- Ba2SnO4(001) (I4/mmm)/AgGaS2(101) (I-42d) interface: ML-r2SCAN+rVV10 (remark: this method failed a lab check) work of separation 0.70 J/m^2
- BaF2(111) (Fm-3m)/ZnS(100) (F-43m) interface: ML-r2SCAN+rVV10 (remark: this method failed a lab check) work of separation 0.60 J/m^2